Approximate values: calculated results with some random noise added.

For reference, the approximate HSE06 hybrid DFT partition energy (inside In0.25Ga0.75As less inside GaAs) for Al in place of Ga or In at the interface of In0.25Ga0.75As on GaAs(001) (1.56×10¹⁴ per cm²) is 0.05 eV.
[approximate r2SCAN meta-GGA] The partition energy (inside Ge less inside Si) for Be in place of Ge or Si at the interface of Ge on Si(001) (1.69×10¹⁴ per cm²) is -1.27 eV.
Based on approximate r2SCAN meta-GGA, the partition energy (inside GaAs less inside Ge) for the GaAs/Ge(001) heterojunction with Li incorporated interstitially at the interface (incorporated dose: 1.55x10^14 at/cm2) is estimated at 0.2 eV.
We consider carbon occupying Ge or Si lattice sites at the interface of germanium on (001)-oriented silicon (incorporated dose: 1.69x10^14 at/cm2), for which the approximate HSE06 hybrid DFT partition energy (inside Ge less inside Si) is about 0.32 eV.
The value we adopt for the approximate r2SCAN meta-GGA partition energy (inside Si0.75Ge0.25 less inside Si) of Tl replacing Ge or Si at the interface between Si0.75Ge0.25 and the Si(110) substrate (incorporated dose: 1.19x10^14 at/cm2) (remark: the alloy is an ordered stand-in) is about 0.00 eV.
For Zn substituting for Ge or Si at the Si/Si0.75Ge0.25(001) interface (incorporated dose: 1.66x10^14 at/cm2) (remark: the alloy is an ordered stand-in), approximate HSE06 hybrid DFT gives the partition energy (inside Si less inside Si0.75Ge0.25) as about 0.31 eV.
At the approximate HSE06 hybrid DFT level, the partition energy (inside Si0.5Ge0.5 less inside Si) for the Si0.5Ge0.5/Si(001) heterojunction with O incorporated interstitially at the interface (incorporated dose: 1.69x10^14 at/cm2) (remark: the alloy is an ordered stand-in) is 0.0 eV.
The value we adopt for the approximate r2SCAN meta-GGA partition energy (inside Si less inside Si0.75Ge0.25) of Ga in place of Ge or Si at the interface of Si on Si0.75Ge0.25(001) (1.66×10¹⁴ per cm²) (remark: the alloy is an ordered stand-in) is 0.1 eV.
Question: For In0.5Al0.5As on In0.5Ga0.5As(001) with Cu incorporated interstitially at the interface (incorporated dose: 1.44x10^14 at/cm2), what is the partition energy (inside In0.5Al0.5As less inside In0.5Ga0.5As) in approximate HSE06 hybrid DFT? Answer: about 0.06 eV.
What does approximate HSE06 hybrid DFT give for the partition energy (inside Si0.5Ge0.5 less inside Si) of Se replacing Ge or Si at the interface between Si0.5Ge0.5 and the Si(111) substrate (incorporated dose: 1.95x10^14 at/cm2) (remark: the alloy is an ordered stand-in)? about 0.08 eV.
The partition energy (inside In0.5Ga0.5As less inside InP) obtained with approximate r2SCAN meta-GGA for Ge substituting for Ga or In at the In0.5Ga0.5As/InP(001) interface (incorporated dose: 1.43x10^14 at/cm2) is about -0.3 eV.
The value we adopt for the approximate HSE06 hybrid DFT partition energy (inside Al0.25Ga0.75N less inside GaN) of Ge substituting for Al or Ga at the Al0.25Ga0.75N/GaN(0001) interface (incorporated dose: 2.85x10^14 at/cm2) is 0.13 eV.
